Learned estimates of DFT results for known or invented materials (not calculations).

ML-DFT (r2SCAN) gives NiMg2GeSe4 (I-4) an ε_inf of 8.

ML-DFT (r2SCAN) predicts that a solid solution of zirconium in molybdenum at a temperature of 850 K has a GB segregation free energy of -0.6 eV.

ML-DFT (r2SCAN) predicts that Sr2GaSnP (P21/m) has a r2SCAN-BTE orientationally averaged lattice thermal conductivity at 300 K in the isotopically pure limit of 2.2 W/(m K).

ML-DFT (r2SCAN) gives a neutral Ni vacancy defect (Vac_Ni) in AlSmNiLi (P4mm) (Ni-rich) an E_f of 0.9 eV.

ML-PBEsol+U predicts that CoBaCl4 (Cc) has a total (electronic + ionic) dielectric constant of 9.

ML-hybrid DFT (HSE06) predicts that Nb on Zr's site in Sr6ZrO8 (Fm-3m) (remark: further charges may be stable) has a charge-state transition level (+1/0) referenced to the VBM of 4.4 eV.

ML-DFT (r2SCAN) predicts that the (10-14) surface of Sc2VRe5 (R-3m) has a vacuum work function of 3.9 eV.

ML-r²SCAN+U predicts that a (100) slab of PdMn3F8 (Cmmm) has an E_surf of 0.6 J/m2.